W6CoAs2 (I-43m) by ML-DFT (r2SCAN) => relative change in magnetic moment per unit volumetric strain, (dM/M)/(dV/V) 5.68
Mn4GaFe12Pd (P-1, triclinic) by ML-DFT (r2SCAN) => relative change in magnetic moment per unit volumetric strain, (dM/M)/(dV/V) 0.62
TiMnAl2Ge3PbO13 (Pmn21) by ML-r²SCAN+U => relative change in magnetic moment per unit volumetric strain, (dM/M)/(dV/V) 0.07
IrNi6Rh (P4/mmm, tetragonal) by ML-DFT (r2SCAN) => relative change in magnetic moment per unit volumetric strain, (dM/M)/(dV/V) 1.22
Na3MnF7 (P4/mbm, tetragonal) by ML-r²SCAN+U => relative change in magnetic moment per unit volumetric strain, (dM/M)/(dV/V) 0.07
Sr2RuCu3Sn4 (P-4m2, tetragonal) by ML-DFT (r2SCAN) => relative change in magnetic moment per unit volumetric strain, (dM/M)/(dV/V) 2.89
YFeRhGa2 (P4mm, tetragonal) by ML-DFT (r2SCAN) => relative change in magnetic moment per unit volumetric strain, (dM/M)/(dV/V) 0.72
TiPt6Cu5 (Cmmm) by ML-DFT (r2SCAN) => relative change in magnetic moment per unit volumetric strain, (dM/M)/(dV/V) 3.18
LaV3(PO4)4 (Pm) by ML-r²SCAN+U => relative change in magnetic moment per unit volumetric strain, (dM/M)/(dV/V) 0.07
TiSiNiIn (F-43m, cubic) by ML-DFT (r2SCAN) => relative change in magnetic moment per unit volumetric strain, (dM/M)/(dV/V) 4.35
Sr7MnIr2O12 (R32, rhombohedral) by ML-r²SCAN+U => relative change in magnetic moment per unit volumetric strain, (dM/M)/(dV/V) 0.13
Co3ZnHf4 (P4/mmm, tetragonal) by ML-DFT (r2SCAN) => relative change in magnetic moment per unit volumetric strain, (dM/M)/(dV/V) 1.39